Surrogate-model predictions

Compound & Method & Remark & W$_{sep}$ [J m⁻²] \\
\hline
La (111)/RuB$_{2}$ (210) (ruthenium diboride structure) & surrogate r²SCAN+rVV10 & this method has passed no lab check, and failed one on pairs that react & 3.03 \\
PdGa (100)/LaSe (100) & surrogate r²SCAN+rVV10 & - & 1.61 \\